Estimates from a network trained on simulations for materials that may not exist (not first-principles results)

Crystal & Space group & Theory & Result \\
\hline
Cs-Cu-Ir-Ru compound CsCu$_4$IrRu$_3$ & C2/m, No. 12 & ML-r²SCAN & magnon energy bandwidth 313 meV \\
HfZrInNiTe$_6$ & P4/nmm, No. 129 & ML-r²SCAN+rVV10 & minimum unscreened plasma energy over polarizations 0.89 eV \\
BaSi(BO3)2 & R-3c & ML-r²SCAN & conduction-band density-of-states effective mass 0.95 m₀ \\
Bi2ZnReO6 & Fm-3m & ML-r²SCAN shifted to the HSE06 gap & n(589 nm) 2.86 \\